Surrogate-model predictions

estimated HSE06 run on sapphire (Al2O3), nearest-neighbour pair of Hf at a site normally held by Al and substitutional Sn on the Al site finished: charge-neutral pair binding energy = 2.62 eV
ML-predicted HSE06 run on monoclinic HfO2, Lu_Hf-Co_i pair finished: fixed-charge binding energy (q = -2) = 0.02 eV